Estimates from a network trained on simulations for possibly hypothetical materials:

[ML-r²SCAN+rVV10 with HSE06 band edges] monolayer PtTe2 on CuZn(110) (remark: this method failed a lab check): electron barrier = 0.75 eV
[ML-r2SCAN meta-GGA] tetragonal Nb2Ir2GaBi [I-42d, #122], temperature: 300: mean lattice thermal conductivity with one isotope of each element at 300 K by the Boltzmann equation in r2SCAN = 12.7 W/(m K)
[ML-r²SCAN+rVV10] Zn(0001)–fluorite-type CaF2(110) interface (remark: this method failed a lab check): work of separation = 0.43 J/m²
[ML-r²SCAN+U] orthorhombic InGe2O4 [Imma, #74]: energy of formation = -1.51 eV/atom